Machine-learning estimates for possibly hypothetical materials.

compound; space group; case; theory; result
tetragonal Ru₂CsAs₂; I4/mmm; (1 0 0) surface; ML-r2SCAN; work function φ 3.15 eV
tetragonal Cu₂PtFe; I-4m2; -; ML-r2SCAN; enthalpy of formation -0.14 eV/atom